Output of a DFT surrogate for materials that may not exist

With ML-r2SCAN+rVV10 with HSE06 band edges, we obtain for the MoSi2 (110)–monolayer GaTe interface (remark: this method failed a lab check) an electron barrier of 0.49 eV.
With ML-r2SCAN+rVV10 with HSE06 band edges, we obtain for the Re (0001)–monolayer GeSe interface (remark: this method failed a lab check) an electron barrier of 0.90 eV.
With ML-r2SCAN+rVV10 with HSE06 band edges, we obtain for the Ni (100)–monolayer Sb2Te3 interface (remark: this method failed a lab check) an electron barrier of -0.18 eV.
With ML-r2SCAN+rVV10 with HSE06 band edges, we obtain for the Nb (110)–monolayer MoTe2 interface (remark: this method failed a lab check) an electron barrier of 0.62 eV.
Calculations on the Ca2N–monolayer WS2 interface with ML-r2SCAN+rVV10 with HSE06 band edges (remark: this method failed a lab check) yield an electron barrier of 0.42 eV.
With ML-r2SCAN+rVV10 with HSE06 band edges, we obtain for the Al (100)–monolayer PdSe2 interface (remark: this method failed a lab check) an electron barrier of 1.07 eV.
Calculations on the ZrC (100)–monolayer α-In2Se3 (tetrahedral In down) interface with ML-r2SCAN+rVV10 with HSE06 band edges (remark: this method failed a lab check) yield an electron barrier of 0.19 eV.
Calculations on monolayer PdS2 on ZrSiS with ML-r2SCAN+rVV10 with HSE06 band edges (remark: this method failed a lab check) yield an electron barrier of 0.83 eV.
With ML-r2SCAN+rVV10 with HSE06 band edges, we obtain for monolayer MoSSe (Se side down) on Mo(100) (remark: this method failed a lab check) an electron barrier of 0.82 eV.
Calculations on monolayer PbI2 on Ag(110) with ML-r2SCAN+rVV10 with HSE06 band edges (remark: this method failed a lab check) yield an electron barrier of -0.26 eV.
Calculations on the NbSe2–monolayer MoSSe (S side down) interface with ML-r2SCAN+rVV10 with HSE06 band edges (remark: this method failed a lab check) yield an electron barrier of 1.18 eV.
With ML-r2SCAN+rVV10 with HSE06 band edges, we obtain for the Ga (010)–monolayer MoTe2 interface (remark: this method failed a lab check) an electron barrier of 0.55 eV.
With ML-r2SCAN+rVV10 with HSE06 band edges, we obtain for monolayer MoSSe (Se side down) on VS2 (remark: this method failed a lab check) an electron barrier of 1.66 eV.
Calculations on the Al (111)–monolayer SnS2 interface with ML-r2SCAN+rVV10 with HSE06 band edges (remark: this method failed a lab check) yield an electron barrier of 0.88 eV.
Calculations on the IrO2 (110)–monolayer MoSSe (Se side down) interface with ML-r2SCAN+rVV10 with HSE06 band edges (remark: this method failed a lab check) yield an electron barrier of 1.71 eV.
With ML-r2SCAN+rVV10 with HSE06 band edges, we obtain for the Td-MoTe2–monolayer SnO interface (remark: this method failed a lab check) an electron barrier of 2.51 eV.
With ML-r2SCAN+rVV10 with HSE06 band edges, we obtain for the Ni (100)–monolayer PtTe2 interface (remark: this method failed a lab check) an electron barrier of 0.99 eV.
With ML-r2SCAN+rVV10 with HSE06 band edges, we obtain for the PdBi2–monolayer PtSe2 interface (remark: this method failed a lab check) an electron barrier of 0.56 eV.
With ML-r2SCAN+rVV10 with HSE06 band edges, we obtain for the VTe2–monolayer BiOBr interface (remark: this method failed a lab check) an electron barrier of -0.01 eV.
Calculations on the Cd (0001)–monolayer MoS2 interface with ML-r2SCAN+rVV10 with HSE06 band edges (remark: this method failed a lab check) yield an electron barrier of 0.23 eV.
With ML-r2SCAN+rVV10 with HSE06 band edges, we obtain for the TiC (100)–monolayer GaSe interface (remark: this method failed a lab check) an electron barrier of 1.04 eV.
With ML-r2SCAN+rVV10 with HSE06 band edges, we obtain for the IrO2 (110)–monolayer arsenene interface (remark: this method failed a lab check) an electron barrier of 0.66 eV.
Calculations on the Cd (0001)–monolayer h-BN interface with ML-r2SCAN+rVV10 with HSE06 band edges (remark: this method failed a lab check) yield an electron barrier of 2.42 eV.
With ML-r2SCAN+rVV10 with HSE06 band edges, we obtain for the VTe2–monolayer SnS2 interface (remark: this method failed a lab check) an electron barrier of 0.26 eV.